# Predictions of a model fitted to DFT for possibly hypothetical materials

crystal & symmetry & case & method & remark & result \\
\hline
YScO3/LaSc0.75Y0.25O3 on NdScO3(001) & - & - & an ML model of a dielectric-dependent hybrid + spin-orbit coupling & this method failed a lab check & valence-band offset (first layer minus the second layer) 0.05 eV \\
Sr2ZrO4 & P42/ncm & Ga on Zr's site & an ML model of the study of a defect (r2SCAN, against HSE06's band edges, with one trapped carrier's self-interaction removed) & further charges may be stable & defect formation energy E$_f$ (E$_F$ at midgap, most favorable chemical potentials) -0.13 eV \\
Ba3Ra3Y4W2O18 & P-3m1 & - & ML-DFT-r2SCAN & - & formation energy from the elements -3.26 eV per atom \\
NiPbYBaO$_6$ & P1 & - & ML-DFT-HSE06 & - & high-frequency dielectric constant ε$_∞$ 6.13 \\
Cu3Te2Pd10Au & Imm2 & (001) surface & ML-DFT-r2SCAN & - & work function φ 4.81 eV \\
tetragonal Ni$_3$P (110)/cubic GaAs (110), fit 3 & - & - & ML-r2SCAN+rVV10 & this method failed a lab check & work of separation 1.36 J m-2 \\
amorphous Fe42Co39B19 & - & - & ML-DFT-r2SCAN & a learned potential made the glass; the modulus is about 15% above a fully relaxed glass's & tensile modulus 177 GPa \\
FeB$_4$/H-terminated diamond (001) Schottky junction & - & - & ML-DFT-r2SCAN & - & γ$_{int}$ 2.67 J m-2 \\
H$_{21}$C$_{28}$N$_3$O$_6$ & I4$_1$/amd & - & ML-DFT-HSE06 & - & estimated bandgap energy 3.06 eV \\
Pt$_3$Sn (111) coating on YAlO$_3$ (001) & - & - & ML-r2SCAN+rVV10 with HSE06 band edges & - & E$_c$ − E$_F$ at the interface 4.08 eV \\
Ca$_2$ZnMoO$_6$ (calcium zinc molybdenum oxide) & Fm-3m & La-on-Ca substitution & ML-r2SCAN with HSE06 band edges & further charges may be stable & trap level E$_t$ − E$_v$ (1+/0) 2.99 eV \\
Si$_{0.87}$Ti$_{0.13}$O$_{1.08}$N$_{0.61}$ glass & - & - & ML-DFT-r2SCAN & a learned potential made the glass & ΔE$_{form}$ -2.17 eV per atom \\